Estimated by a model fitted to DFT

compound; space group; case; theory; remark; result
beta-Ga2O3; -; nearest-neighbor pair of a Li interstitial and K on the Ga site; ML-predicted HSE06; -; energy lowering upon pairing, K_Ga(+1) + Li_i(+1) → K_Ga–Li_i(+2) 0.28 eV
monoclinic ZrO2; -; nearest-neighbour configuration of an extra Ni atom between lattice sites and Ge substituting for Zr; ML-predicted HSE06; -; pair binding energy at total charge 0 0.96 eV
hafnon, HfSiO4; -; W substituting for Si beside Sn in place of one Si atom; surrogate HSE06; shallow levels aren't counted; ε(-3/-4) referenced to the valence band edge 6.99 eV
m-HfO2; -; O interstitial beside Lu in place of one Hf atom; ML-HSE06; -; energy released by the reaction Lu_Hf(-1) + O_i(+1) → Lu_Hf–O_i(0) 0.61 eV
Hf0.5Zr0.5O2 in hafnia's polar orthorhombic form, with Hf and Zr in alternate (001) planes; -; P_Hf substitution next to Y in place of one Zr atom; estimated HSE06; -; binding energy (positive if they attract) (P_Hf(+1) + Y_Zr(0) → P_Hf–Y_Zr(+1)) 0.56 eV
4H-SiC; -; complex of an Ag_C substitution and substitutional N on the C sublattice; ML-HSE06; -; binding energy of the neutral pair 2.77 eV
rhombohedral LaAlO3; -; complex of S replacing an O atom and a V_Al vacancy; surrogate HSE06; shallow levels aren't counted; transition level below conduction band (+2/+1) 3.57 eV
wurtzite BeO; P63mc; complex of the O vacancy and an extra, interstitial Cr atom; surrogate HSE06; shallow levels aren't counted; -2/-3 thermodynamic level (from VBM) 9.13 eV
wurtzite ZnO; -; Zn atom at an interstitial site beside a Ga atom occupying a Zn site; surrogate HSE06; -; binding energy in the neutral charge state -0.55 eV
InGaZnO4; P2/m; nearest-neighbor pair of Mg replacing a Ga atom and F in place of one O atom, an ordered alloy; ML-estimated HSE06; -; binding energy of the complex formed via F_O(+1) + Mg_Ga(-1) → F_O–Mg_Ga(0) 0.69 eV
bixbyite In2O3; -; As atom at an interstitial site with charge +1; ML-predicted r2SCAN; -; diffusion barrier 1.14 eV
α-Al2O3; -; nearest-neighbor pair of an Y_Al substitution and a Sn_Al substitution; estimated HSE06; -; complex binding energy for total charge -1 0.31 eV
rock-salt MgO; -; +1 state of mobile interstitial Fe; ML-estimated r2SCAN; -; kinetic barrier to long-range diffusion 0.29 eV
diamond cubic Si; -; substitutional Ag on the Si sublattice next to Ag at a Si site; ML-predicted HSE06; shallow levels aren't counted; (-1/-2) level measured from the valence band maximum 1.05 eV
SiO2; P3221; Ga migration by the interstitial mechanism, α-quartz, charge +3; estimated r2SCAN; -; migration barrier 0.18 eV
zinc-blende CdTe; -; La on Cd's site next to Mg on Cd's site; ML-HSE06; -; binding energy with pair and constituents neutral 0.06 eV
zinc-blende GaAs; -; Ge on Ga's site next to N on As's site; estimated HSE06; -; neutral complex dissociation energy 0.06 eV
zinc-blende AlAs; -; Sr replacing an Al atom next to a Te_As substitution; ML-estimated HSE06; -; energy lowering upon pairing, Sr_Al(-1) + Te_As(+1) → Sr_Al–Te_As(0) 0.54 eV
C; Fd-3m; F on C's site next to Zn on C's site; ML-predicted HSE06; -; binding energy when E_F lies at mid-gap 6.48 eV
AlN; -; As atom at an interstitial site carrying total charge +1, wurtzite; ML-HSE06; -; migration enthalpy 1 eV
bulk 2H-MoS2; -; one Ag atom in place of a host Mo atom paired with interstitial Li at nearest-neighbour distance; ML-predicted HSE06; shallow levels aren't counted; 0/-1 level, VBM-referenced 0.47 eV
h-BN; P63/mmc; O at a site normally held by N in the first coordination shell of In substituting for B; estimated HSE06; -; binding energy of the pair in charge state 0 3.07 eV
bulk 2H-WS2; -; interstitial Li atom adjacent to the Se_S substitutional defect; ML-estimated HSE06; -; stabilization energy of the pair in Se_S(0) + Li_i(+1) → Se_S–Li_i(+1) -0.09 eV
tetragonal SrTiO3; I4/mcm; Fe on Ti's site next to In on Sr's site; estimated HSE06; -; defect-pair binding energy for Fe_Ti(+1) + In_Sr(+1) → Fe_Ti–In_Sr(+2) 0 eV
rutile SnO2; -; La atom occupying a Sn site beside Ag substituting for Sn; surrogate HSE06; -; charge-conserving binding energy for Ag_Sn(0) + La_Sn(0) → Ag_Sn–La_Sn(0) 1.21 eV